Learned estimates of DFT results (not first-principles results)

1. Ni2Rh2O5 (space group Pba2), (100) surface: ML-r²SCAN+U+rVV10 E_surf 1.88 J m-2
2. rhombohedral InAs₃O₉ (space group R3̄m), (101̄1) slab: ML-r²SCAN+rVV10 VBM depth below vacuum 7.58 eV
3. rhombohedral BiAc₃S₃ (space group R3c), (112̄0) slab: ML-r²SCAN+rVV10 E_surf 0.91 J m-2
4. TlCaP3O9 (space group P-6c2): ML-r2SCAN estimated energy band gap 5.17 eV